Compound & Symmetry & Functional & Electronic dielectric constant \\
\hline
InLi$_3$N$_2$ & P2$_1$/c, monoclinic & ML-r²SCAN & 5.67 \\